Surrogate-model predictions

ML-estimated r2SCAN+rVV10 gives Al(001) on AlF3(10−10) (rhombohedral trifluoride structure) (remark: this method failed a lab check: a work of adhesion's change between two substrates) an interfacial cleavage energy of 0.27 J/m2.

ML-estimated r2SCAN+rVV10 gives a TiAl3 (101)/V2AlC (0001) junction a work of separation (WoS) of 4.2 J/m2.

ML-estimated r2SCAN+rVV10 gives a Bi (0001)/BeTe (111)A junction (remark: this method failed a lab check: work of separation) a work of separation (WoS) of 0.37 J/m2.

ML-estimated r2SCAN+rVV10 gives Hf (0001) bonded to ZrSi2 (001) (remark: this method has passed no lab check, and failed one on pairs that react) an interfacial cleavage energy of 3.86 J/m2.

ML-estimated r2SCAN+rVV10 predicts that a MgCl2 (0001)/CaTe (100) junction has a work of separation (WoS) of 0.18 J/m2.

ML-estimated r2SCAN+rVV10 predicts that F-43m LiAlGe(110) on Fm-3m Cs2ZrCl6(110) has a work of separation (WoS) of 0.27 J/m2.

ML-estimated r2SCAN+rVV10 gives a Pr (0001)/trigonal GeO2 (10-10) junction (remark: this method failed a lab check: work of separation) a work of separation (WoS) of 3.56 J/m2.

ML-estimated r2SCAN+rVV10 gives a LuMg (110)/RbLaS2 (10-14) junction (remark: this method failed a lab check: work of separation) a work of separation (WoS) of 0.77 J/m2.

ML-estimated r2SCAN+rVV10 gives a Cd (10-10)/Nb3Ge (110) junction a work of separation (WoS) of 2.74 J/m2.

ML-estimated r2SCAN+rVV10 predicts that a SrAgP (0001)/La3TaO7 (110) junction has a work of separation (WoS) of 2.1 J/m2.

ML-estimated r2SCAN+rVV10 predicts that TiAl(101) on SrO-ended SrTiO3(001) (cubic perovskite structure) (remark: this method failed a lab check: a work of adhesion's change between two substrates) has an interfacial cleavage energy of 0.98 J/m2.

ML-estimated r2SCAN+rVV10 predicts that I4/mcm W2B(101) on Pnma CaTiO3(001) (remark: this method failed a lab check: work of separation) has a work of separation (WoS) of 2.31 J/m2.

ML-estimated r2SCAN+rVV10 gives Cmc21 BaMgF4(010) on C2/m ZnV2O6(001) a work of separation (WoS) of 0.57 J/m2.

ML-estimated r2SCAN+rVV10 gives a W2C (101)/CdSnAs2 (101) junction (remark: this method failed a lab check: work of separation) a work of separation (WoS) of 2.8 J/m2.

ML-estimated r2SCAN+rVV10 predicts that an Y2C (0001)/TaTe2 (20-1) junction has a work of separation (WoS) of 2.41 J/m2.

ML-estimated r2SCAN+rVV10 predicts that a MgGeAs2 (110)/BaCu2Se2 (100) junction has a work of separation (WoS) of 1.16 J/m2.

ML-estimated r2SCAN+rVV10 predicts that Ta (110) bonded to zinc blende-type SiC (110) (remark: this method failed its lab check) has an interfacial cleavage energy of 4.07 J/m2.

ML-estimated r2SCAN+rVV10 predicts that a VIr3 (110)/LaGaO3 (100) junction (remark: this method failed a lab check: work of separation) has a work of separation (WoS) of 2.81 J/m2.

ML-estimated r2SCAN+rVV10 gives an YPd3 (110)/MnPS3 (001) junction (remark: this method failed a lab check: work of separation) a work of separation (WoS) of 1.33 J/m2.

ML-estimated r2SCAN+rVV10 gives a Rh (100)/SrAl4O7 (110) junction (remark: this method failed a lab check: work of separation) a work of separation (WoS) of 1.72 J/m2.

ML-estimated r2SCAN+rVV10 predicts that a Mo (110)/WSi2 (110) junction has a work of separation (WoS) of 5.03 J/m2.

ML-estimated r2SCAN+rVV10 gives a HfB2 (10-11)/V3B2 (100) junction a work of separation (WoS) of 4.64 J/m2.

ML-estimated r2SCAN+rVV10 predicts that a Ni3S2 (10-11)/monoclinic MoO2 (010) junction has a work of separation (WoS) of 0.69 J/m2.

ML-estimated r2SCAN+rVV10 predicts that a ThSe (100)/SrCuAs (10-10) junction (remark: this method failed a lab check: work of separation) has a work of separation (WoS) of 1.03 J/m2.

ML-estimated r2SCAN+rVV10 gives P6/mmm VB2(10-12) on Pm-3m BaMoO3(100) a work of separation (WoS) of 3.69 J/m2.

ML-estimated r2SCAN+rVV10 predicts that a Cs (111)/Zr2InN (0001) junction has a work of separation (WoS) of 0.85 J/m2.

ML-estimated r2SCAN+rVV10 predicts that a Cu3Au (110)/ScAlO3 (001) junction (remark: this method failed a lab check: work of separation) has a work of separation (WoS) of 1.42 J/m2.

ML-estimated r2SCAN+rVV10 predicts that a SrMg (111)/Nb5Ge3 (101) junction has a work of separation (WoS) of 2.29 J/m2.

ML-estimated r2SCAN+rVV10 gives an Y5Ge3 (0001)/YCo5 (0001) junction a work of separation (WoS) of 3.78 J/m2.

ML-estimated r2SCAN+rVV10 gives a ferroelectric orthorhombic HfO2 (100)/TbN (100) junction a work of separation (WoS) of 1.93 J/m2.

ML-estimated r2SCAN+rVV10 gives P3121 Se(10-10) on P4mm PbTiO3(100) a work of separation (WoS) of 0.42 J/m2.

ML-estimated r2SCAN+rVV10 predicts that a PtSn (10-10)/CoF2 (100) junction (remark: this method failed a lab check: work of separation) has a work of separation (WoS) of 0.59 J/m2.